Surrogate-model predictions

Calculations on a trigonal TiSe2 (0001)/tetragonal InGaSb2 (112) [zincblende (110)] stack with estimated r2SCAN+rVV10 (remark: this method failed a lab check: work of separation) yield a work of separation of 0.27 J/m^2.
With estimated r2SCAN+rVV10, we obtain for a tetragonal TiAl (110)/cubic PbTe (100) stack (remark: this method failed a lab check: work of separation) a work of separation of 1.44 J/m^2.
With estimated r2SCAN+rVV10, we obtain for P6/mmm YSi2(10-11) on Cmcm Ta3N5(001) (remark: this method failed a lab check: work of separation) a work of separation of 1.93 J/m^2.
With estimated r2SCAN+rVV10, we obtain for Pm-3m YPt3(110) on I4/mmm Tb2O2Te(103) (remark: this method failed a lab check: work of separation) a work of separation of 2.15 J/m^2.
Calculations on R-3m Bi(01-12) on P6/mmm MgB2(10-11) with estimated r2SCAN+rVV10 yield a work of separation of 1.29 J/m^2.
With estimated r2SCAN+rVV10, we obtain for V2C (110) with a Ru (0001) overlayer (remark: this method has passed no lab check, and failed one on pairs that react) a work of separation of 5.24 J/m^2.
With estimated r2SCAN+rVV10, we obtain for a trigonal PdTe2 (0001)/orthorhombic Ru2Si (001) stack a work of separation of 2.05 J/m^2.
With estimated r2SCAN+rVV10, we obtain for a cubic MgSe2 (110)/rhombohedral RbNdS2 (10-14) stack a work of separation of 0.55 J/m^2.
With estimated r2SCAN+rVV10, we obtain for an orthorhombic MoGe2 (001)/orthorhombic KO (110) stack (remark: this method failed a lab check: work of separation) a work of separation of 1.94 J/m^2.
Calculations on Pm-3n V3Sb(100) on Pca21 ZrO2(110) with estimated r2SCAN+rVV10 (remark: this method failed a lab check: work of separation) yield a work of separation of 2.58 J/m^2.
With estimated r2SCAN+rVV10, we obtain for a cubic Bi4Ge3O12 (110)/monoclinic InNbO4 (110) stack a work of separation of 1.44 J/m^2.
Calculations on a rhombohedral RbTbSe2 (0001)/rhombohedral Ge4As2Te7 (0001) stack with estimated r2SCAN+rVV10 yield a work of separation of 0.28 J/m^2.